| Formula | Theory | Remark | Predicted Tauc gap [eV] |
|---|---|---|---|
| non-crystalline Ga–Ge–Si–Sb (23 at.% Ga, 17 at.% Ge, 8 at.% Si and 52 at.% Sb) | ML-r²SCAN with HSE06's shift | a learned potential made the glass; this method failed a lab check | 0.4 |
| amorphous Ni82Ge18 oxide | ML-r²SCAN with HSE06's shift | a learned potential made the glass; this method failed a lab check | 3.8 |